Compound; Symmetry; Theory; Highest electromechanical coupling constant K² (thickness mode) [%]
Lu3O12Y5; I2_12_12_1; ML-r2SCAN and HSE06; 0.00
AgAl5S8; P-42m; ML-r2SCAN+rVV10 and r2SCAN; 0.53
GeNaO3Rb; Pna2_1; ML-r2SCAN; 7.79
SrLaCdRuO6; Pc; ML-r2SCAN and HSE06; 0.24
BaS2Zn; P-4m2; ML-r2SCAN; 0.81
Cu2GeSe4Sr; Ama2; ML-r2SCAN; 0.36
AlO6SbV; P4_2nm; ML-r2SCAN+U and HSE06; 0.05
Al6In4Se15; Cc; ML-r2SCAN+rVV10 and r2SCAN; 1.18